Rough figures, taken from calculations and perturbed at random.

Property: metastable double acceptor level (1-/2-) above Ev; system: Ti incorporated on the Hf sublattice neighboring N in an interstitial position in baddeleyite-type hafnium oxide (remark: Ti_Hf–N_i can rearrange into a lower defect); approximate HSE06 hybrid DFT value: 4.64 eV.
Approximate r2SCAN meta-GGA metastable acceptor level (0/1-) above Ev for the C self-interstitial neighboring N in an interstitial position in 4H-silicon carbide: about 2.4 eV.
Approximate HSE06 hybrid DFT metastable triple acceptor level (2-/3-) above Ev for C incorporated on the La sublattice in hexagonal lanthanum oxide (remark: C_La(-3) can rearrange into a lower defect; C_La can rearrange into a lower defect; the host may rearrange around C_La(-3)): about 3.9 eV.
The approximate r2SCAN meta-GGA number for the metastable triple acceptor level (2-/3-) above Ev of Sr incorporated on the Hf sublattice neighboring Sr incorporated on the Hf sublattice in ordered Hf0.5Zr0.5O2 (Pc, #7, ordered alloy structure) is about 0.6 eV.
In the case of B incorporated on the C sublattice neighboring Sc incorporated on the Si sublattice in 4H-silicon carbide (remark: B_C–Sc_Si(+3) can rearrange into a lower defect; B_C–Sc_Si(+3) has rearranged away from the named sites; B_C–Sc_Si can rearrange into a lower defect), the metastable triple donor level (3+/2+) above Ev from approximate HSE06 hybrid DFT is 0.53 eV.
With the approximate r2SCAN meta-GGA functional, the metastable triple donor level (3+/2+) above Ev for F on N's site next to S on N's site in wurtzite GaN (P63mc) works out to about 1.49 eV.
For a system consisting of Cl incorporated on the O sublattice neighboring Ge incorporated on the Ga sublattice in β-gallium oxide (C2/m, #12), the approximate r2SCAN meta-GGA metastable double donor level (2+/1+) above Ev is 3.21 eV.
Evaluating the metastable donor level (1+/0) above Ev for a missing Se atom in zincblende zinc selenide with approximate HSE06 hybrid DFT gives 0.68 eV.
